Y9Sc6In15Rh10 (space group C2/m, monoclinic)
functional: ML-r2SCAN
predicted band gap: 0.0 eV

Zr4Ge11Ru15 (space group P3m1, trigonal)
functional: ML-r2SCAN
formation energy: -0.4 eV per atom